Estimates, from a fitted model

For each compound: ML-estimated bandgap [eV]; ML-estimated indentation hardness [GPa]; ML-estimated melting point T_m [kelvins]; ML-estimated volume per atom V₀ [Å³]; ML-estimated energy of formation [eV/atom]
K₃Te₄P₉O₃₂ is 4.48 4.5 950 14.34 -2.09
BaTeP₂O₈ is 4.54 4.6 1200 14.49 -2.42
In2Se2.7Te0.3 is 1.56 1.8 1100 29.7 -0.61
Nb0.15W0.85O2 is 0.87 14 2000 11.18 -2.16
YbS₀.₂₅Se₀.₇₅ is 1.30 2.8 2100 25.0 -2.25
Ti0.91Fe0.09O2 is 2.91 7.8 1800 10.89 -3.13
YP₀.₃V₀.₇O₄ is 3.70 7.0 1900 12.80 -3.23
K2Mn3S4 is 2.50 1.5 1400 23.5 -1.24